Estimates, from a fitted model

Columns: ML-estimated lattice component of the thermal conductivity [W/(m K)]; ML-estimated heat of formation [eV/atom]
AgCdInSe3 | 0.83 -0.55
Sm3Si3Te11 | 0.94 -0.82
P<sub>3</sub>H<sub>2</sub>Cl<sub>11</sub> | 0.90 -0.68
DyGa2Pt | 3.60 -0.92
GdCuP2 | 4.86 -0.96
Pb<sub>0.35</sub>Sn<sub>0.35</sub>Ga<sub>0.03</sub>In<sub>0.27</sub>Te | 0.68 -0.36
As<sub>3</sub>Fe<sub>2</sub>K<sub>5</sub>S<sub>6</sub>Se<sub>4</sub> | 0.97 -0.83
Ca<sub>2</sub>TbO<sub>2</sub> | 4.99 -2.63
Ba<sub>0.92</sub>Fe<sub>3.68</sub>Ru<sub>0.32</sub>Sb<sub>12.04</sub> | 1.74 -0.21
K<sub>2</sub>Cd<sub>5</sub>As<sub>4</sub> | 1.08 -0.37
ZrSeAs | 6.4 -1.24
Co<sub>0.97</sub>Ni<sub>0.03</sub>Sb<sub>3</sub> | 7.7 -0.16